Pd2Sc2Sn (R-3m) / ML-r2SCAN / Drude plasma energy ħΩ_p 3.27 eV
C2Dy2Re (Pnma) / ML-r2SCAN / Drude plasma energy ħΩ_p 2.54 eV